Formula & Symmetry & Case & Theory & Remark & Result \\
\hline
BaZnOS(001)/Sm2O2Se(01-11), lattice match 2 & - & - & ML-r2SCAN+rVV10 & this method failed a lab check & work of separation (WoS) 0.7 J/m2 \\
Rh2ThSb2 & Cmc2_1, no. 36 & neutral thorium vacancy defect, Th-rich & ML-r²SCAN & - & formation energy 3.9 eV \\
junction between Si0.5625Ge0.3125Sn0.125 and SiSn (Sn content 12.5%) grown on Si0.75Ge0.25(001) & - & - & ML-HSE06+SOC & this method failed a lab check & hole barrier from the first layer into the second layer 0.3 eV \\
AlInAg2Te4 & I-4, no. 82 & lithium interstitial, in the growth that favours it most & ML-r2SCAN+rVV10 with HSE06 band edges & further charges may be stable & formation energy with the Fermi level at midgap 0.8 eV \\
Pd4AuY5 (001) & I4/m, no. 87 & - & ML-RPBE & - & adsorption energy of atomic hydrogen at the GGA-RPBE level -0.4 eV \\
CdZnTe2(001) contacted by TaRh3 & - & - & ML-r2SCAN with HSE06 band edges & this method failed a lab check & Schottky barrier to the conduction band 0.9 eV \\
Pd4Ni3V2 (10-1) & C2/m, no. 12 & - & ML-r²SCAN & - & E_surf 2.1 J/m2 \\
AlFeHf4 & P4/mcc, no. 124 & Hf–Fe exchange defect, charge: 0 & ML-r²SCAN & - & formation energy of a close antisite pair 1.9 eV \\
ZnO(10-10) contacted by HfPt3 & - & - & ML-r2SCAN with HSE06 band edges & this method failed a lab check & Schottky barrier to the conduction band -0.1 eV \\
SrS(100) covered by CaO(100) & - & - & ML-r2SCAN+rVV10 with HSE06 band edges & - & hole barrier from the film into the substrate -0.5 eV \\
MgGeSb2 & I-42d & Ge on Sb's site & ML-DD-RSH-CAM & further charges may be stable & ε(0/−1) − Ev 0.2 eV \\
NiTiO3(0001) covered by CuCl(110) & - & - & ML-r2SCAN+rVV10 with HSE06 band edges & - & hole barrier from the film into the substrate 1.8 eV \\